tetragonal Be₃H₂F₄ [P4₂/mnm] by ML-DFT-r2SCAN (remark: without LO-TO splitting) → highest Γ-point phonon frequency 1999 1/cm
Sr in Ag at 700 K by ML-DFT-r2SCAN → grain boundary segregation free energy -0.87 eV
C2/c Y2SiO5(11-1) on I4/mmm Ba2ZrO4(001) by ML-r2SCAN+rVV10 (remark: this method failed a lab check) → interface separation energy 1.23 J/m2
monoclinic BaNi₂S₄ [P2₁/m], pair of Ba_Ni and Ni_Ba antisite defects, charge: 0 by ML-DFT-r2SCAN → site-exchange energy for two neighboring atoms 4.08 eV
interface of NaSbO₃ with PbZrO₃, (001) orientation, at the in-plane lattice constant of SrSnO₃ by an ML model of a dielectric-dependent hybrid + SOC (remark: this method failed a lab check) → conduction band offset (second layer relative to the first layer) 2.00 eV
interface between Pd(111) and Li-terminated γ-LiAlO2-type LiAlO₂(101) by ML-r2SCAN+rVV10 (remark: this method failed a lab check) → work of interfacial separation per unit area 0.80 J/m2
triclinic NdMnAsO [P-1] by ML-DFT-r2SCAN → ε_elec from r2SCAN 9.3
trigonal MnCoIn [P3m1] by ML-r2SCAN, quasi-harmonic to first order → mean linear thermal expansion coefficient at 300 K from r2SCAN 16.7 ×10⁻⁶ K⁻¹